Crystal  Space group  Method  Remark  Result
GaK<sub>5</sub>Si<sub>2</sub>  P2<sub>1</sub>/m  ML-HSE  -  estimated E<sub>gap</sub> 0.66 eV
RuAl(110) on TiC(001) (rock salt structure)  -  ML-r²SCAN+rVV10  this method failed a lab check  W<sub>sep</sub> 3.29 J m⁻²
InPt2Be3  P-3m1  ML-r²SCAN  -  shear modulus of elasticity 45.7 GPa
NAs<sub>2</sub>  P4<sub>3</sub>2<sub>1</sub>2  ML-r²SCAN  -  hole effective mass 1.18 m_0